- single-layer BiOBr in contact with Td-WTe2: ML-r2SCAN+rVV10 unrelaxed work of separation 0.21 J/m²
- P42/mnm MnF2(100) on Fd-3m Si(110), fit 2: ML-r2SCAN+rVV10 (remark: this method failed a lab check) work of separation 1.21 J/m²
- La3MgAl (Cmcm): ML-r2SCAN shear modulus 21.7 GPa
- (111)-oriented Na2B2S5 surface (No. 63): ML-r2SCAN+rVV10 ionization energy 5.59 eV
- intermetallic Sr3MgGa (No. 63): ML-r2SCAN formation energy -0.18 eV/atom
- PtAl2/AlSb(110) Schottky contact: ML-r2SCAN interface energy 0.80 J/m²
- Cu3Au(111)/Al-terminated Ti3AlC2(0001) (312 MAX structure): ML-r2SCAN+rVV10 (remark: this method failed a lab check) work of separation 3.10 J/m²
- Cu3Ti (P4/nmm), (110) surface: ML-r2SCAN work function 4.43 eV
- ZrTa(PO4)3 (No. 161): ML-r2SCAN static dielectric constant 9.7
- intermetallic Ni7Pt3 (No. 12), vacancy-mediated nickel self-diffusion, path: the easiest: ML-r2SCAN on a learned potential's paths migration barrier 1.01 eV
- In0.375Al0.0625Ga0.5625As/In0.625Ga0.375P on GaAs(001): ML-HSE06 with spin–orbit coupling (remark: this method failed a lab check) hole barrier from the first layer into the second 0.54 eV
- Li4RhVTe2O12 (P1): ML-r2SCAN mean electron effective mass 1.90 m_e